ML-r2SCANh gives LaAuO₂ (No. 12) a ΔEf of -2.36 eV atom⁻¹.
ML-DFT (r2SCAN) predicts that Li₃Cr₂Ga₂AgMo (No. 31) has a ΔEf of -0.04 eV atom⁻¹.
ML-DFT (r2SCAN) predicts that LaY₂CrCoSi₃ (No. 25) has a ΔEf of -0.65 eV atom⁻¹.
ML-r2SCAN+rVV10 gives Nb₄VFeTe₁₆W₂ (No. 44) a ΔEf of -0.34 eV atom⁻¹.
ML-r2SCAN+rVV10 predicts that K₂NiGa (No. 129) has a ΔEf of -0.07 eV atom⁻¹.
ML-DFT (r2SCAN) gives La2SiO4(SO4) (I-4) a ΔEf of -2.97 eV atom⁻¹.
ML-DFT (r2SCAN) gives Na4Hf2Pb3O12 (R-3c) a ΔEf of -2.01 eV atom⁻¹.
ML-DFT (r2SCAN) predicts that SrAu₁₀Bi (No. 47) has a ΔEf of -0.18 eV atom⁻¹.